Approximate values from a learned model for materials that may not exist

compound, symmetry, case, theory, remark, energy of defect formation with the Fermi level at the gap centre [eV]
LaAm3O6, P21/m, "Sm on La's site, in the growth that favours it most", ML-r2SCAN+rVV10 with HSE06 band edges, further charges may be stable, 0.08